Surrogate-model predictions

Na2O(111) covered by GaP(111)A by surrogate r²SCAN+rVV10 => ideal work of separation (W_sep) 1.3 J m-2